Neural-network predictions.

Y9Ni5Sn6 (Pc, #7); ML-r2SCAN meta-GGA; bulk elastic modulus: 78 GPa